This document contains no calculations or measurements, only machine-learned estimates of what each named method would give. Some random noise has been added.

In the case of the Hf_i-Ag_i complex in rutile stannic oxide, the complex binding energy (positive = bound) for neutral defects from ML-HSE06 is 0.5 eV.
The table lists the ML-r²SCAN interface segregation energy (referenced to the dopant inside the semiconductor, negative if the best interface site attracts it) for the C interstitial where Pd₅In₃ meets Si (111) (remark: an idealized interface) as about -1.9 eV.
The binding energy (positive if they attract) (between neutral defects) obtained with ML-HSE06 for Cu on Sc's site next to interstitial Nb in cubic Sc2O3 (Ia-3) is 6.2 eV.
In ML-r²SCAN, the work of separation after relaxation associated with Os (0001)/W-terminated tungsten carbide-structured WC (0001) with 3.4 O atoms per square nanometre between film and substrate (remark: not checked against measurements) is about 3.41 J m-2.
The ML-HSE06 value of the binding energy (positive if they attract) (between neutral defects) for the Sb_O–Sc_i complex in θ-Al2O3 is 4.1 eV.
The relaxed work of separation (impurity left on the energetically preferred surface) obtained with ML-r2SCAN+rVV10 for Bi (0001) on MgB-terminated aluminium diboride-structured MgB₂ (101̄4) with B at 13.6 atoms per nm² trapped beneath the film (remark: this method has passed no lab check, and failed one on pairs that react) is 0.7 J m-2.
With exchange and correlation described by ML-r²SCAN, the relaxed separation work for the Pb (111)/Hf-terminated aluminium diboride-structured HfB₂ (0001) interface with Mg impurities at 9.2e14 cm⁻² (remark: not checked against measurements) is 1.59 J m-2.
At the ML-HSE06 level, the cumulative binding energy for the vacancy-dopant cluster Be2GeV in diamond cubic Si (Fd3̄m, No. 227) (remark: all defects neutral) is 3.7 eV.
The ML-r2SCAN+rVV10 value of the relaxed work of adhesion for NiAl (110) on Ti-terminated aluminium diboride-structured TiB₂ (0001) with C at a dose of 8.0e14 cm^-2 where the two meet (remark: this method has passed no lab check, and failed one on pairs that react) is 4.1 J m-2.
In ML-r²SCAN, the minimum segregation energy (interface minus semiconductor interior, at the most favourable site) associated with one C atom in place of a host Si atom where Ta₅B₆ meets Si (110) (remark: an idealized interface) is -1.2 eV.
The value we adopt for the ML-r²SCAN interfacial work of separation (both surfaces relaxed, impurity retained by the one that binds it more strongly) of Pt (001) on In₂O₃ (0001) (corundum type) with 1/4 ML of H where the two meet (remark: not checked against measurements) is about 1.11 J m-2.
The ML-r²SCAN data give the relaxed separation energy per unit area for fluorite-structured CoSi₂ (110) covered first with C at 7.5 atoms per nm² and then with Sn (100) (remark: not checked against measurements) as 1.1 J m-2.
Estimated complex binding energy (energy cost of separating the pair) for neutral defects for Na on Si's site next to interstitial Zn in zinc-blende SiGe (F-43m, an ordered alloy) (ML-HSE06): about 3.8 eV.
Our ML-r²SCAN estimate of the minimum segregation energy (interface minus semiconductor interior, at the most favourable site) for Mg at a site normally held by Si at the interface of SiGe (110) with an overlayer of Yb (remark: an idealized interface) is about -3.1 eV.
Here the work of separation (relaxed, with the impurity staying on whichever surface gives the lower energy) for Ga (010) on rutile-structured MgF₂ (110) with S at 5.9 atoms per nm² between them (remark: not checked against measurements) is given by ML-r²SCAN as 0.1 J m-2.
Using ML-HSE06, we find that the binding energy E$_b$ (neutral pair from neutral constituents, energy cost of separating the pair) for Co on Ga's site next to Ni on Ga's site in CuAu-I ordered InGaAs2 (P-4m2, an ordered alloy) is 0.7 eV.
